Neural-network predictions for possibly hypothetical materials.

Calculations on the cobalt aluminate (111)/germanium(100) interface with ML-r2SCAN+rVV10 yield an interface dipole of 0.22 eV.
Calculations on the erbium(10-10)/cubic zirconia(110) interface with ML-r2SCAN+rVV10 yield an interface dipole of 1.44 eV.
Calculations on the calcium oxide (100)/cesium lead fluoride (110) interface, fit 2 with ML-r2SCAN+rVV10 yield an interface dipole of -0.30 eV.
With ML-r2SCAN+rVV10, we obtain for Pca21 ZrO2(100) on Pm-3m LaAlO3(110) an interface dipole of 0.74 eV.
With ML-r2SCAN+rVV10, we obtain for the xenon(110)/copper zinc silicon sulfide (010) interface an interface dipole of -0.18 eV.
Calculations on Pnma NaMgF3(001) on Fd-3m C(100) with ML-r2SCAN+rVV10 yield an interface dipole of -0.91 eV.
With ML-r2SCAN+rVV10, we obtain for the aluminum antimonide (110)/cubic zinc sulfide (111)A interface an interface dipole of 0.12 eV.
With ML-r2SCAN+rVV10, we obtain for the iridium trifluoride (0001)/AlInN2(110) [wurtzite (10-10)] interface, fit 2 an interface dipole of 2.02 eV.